Estimated by a model fitted to DFT

film of hexagonal ZrNi3(10-11) on body-centered tetragonal In(101) by ML-estimated r²SCAN+rVV10 => work per unit area to separate the interface into two free surfaces 3.2 J/m²
Fm-3m Rb2Te(110) on R-3m NaLuS2(10-14) by ML-estimated r²SCAN+rVV10 => work per unit area to separate the interface into two free surfaces 0.33 J/m²